Read every value below as a machine-learned estimate of what the stated method would give, not as a calculation or measurement. Some random noise has been added.

What does ML-predicted r2SCAN+rVV10 give for the impurity-modified work of separation of the Sr(111)/W-ended tungsten carbide-type WC(0001) stack with 3/4 ML of Mn between the layers (remark: this method has passed no lab check, and failed one on pairs that react)? about 2.2 J/m2.
Q: What is the ML-predicted r2SCAN+rVV10 interfacial work of separation for the V(110)/rhombohedral perovskite-type LaAlO3(11-20) boundary decorated with a sheet density of 2.5e14 F atoms per cm² (remark: this method failed a lab check: a work of adhesion's change between two substrates)? A: 2.3 J/m2.
For reference, the ML-predicted HSE06 pair binding energy (energy of the isolated neutral defects minus that of the neutral pair) for Hf substituting for Sn next to one F atom in place of a host O atom in SnO (P4/nmm) is -0.05 eV.
The table lists the ML-predicted HSE06 neutral binding energy (referenced to the two isolated neutral defects, positive if pairing is favoured) for a defect pair in SiGe (F-43m) with the Cd_Ge substitutional defect next to the W-on-Ge substitution as 0.95 eV.
Using ML-predicted r2SCAN, we find that the separation energy per unit area (after relaxation, impurity kept on the side that minimizes the energy) for molybdenum disilicide-type WSi2(101) covered first with 9.3e14 H atoms per square centimetre and then with CuAu(101) (remark: not checked against measurements) is 1.37 J/m2.
System: the nearest-neighbour pair of interstitial Ag and B at a site normally held by Ge in Ge; functional: ML-predicted HSE06; association energy (energy released on pairing, with all species neutral): 0.5 eV.
Next is the nearest-neighbour configuration of an extra N atom between lattice sites and Sr substituting for Si in 4H-SiC, where ML-predicted HSE06 puts the complex binding energy (sum of the two neutral formation energies minus that of the neutral pair) at 1.5 eV.
Note on the Nb(110)-on-N-ended Ta2N(-12-11) (ε-Fe2N structure) interface carrying a sheet density of 7.8e14 H atoms per cm² (remark: not checked against measurements): relaxed separation work with ML-predicted r2SCAN is about 3.0 J/m².
